Approximate values from a learned model for possibly hypothetical materials (not calculations)

RbAlF4 in P4/mbm, (110) surface; ML-r2SCAN+rVV10; mean of the two principal surface stresses (tension positive): 0.47 N/m
BaTe$_{3}$ (barium tritelluride) in P$\bar{4}$2$_{1}$m, (101) facet; ML-r2SCAN+rVV10; mean of the two principal surface stresses (tension positive): 0.34 N/m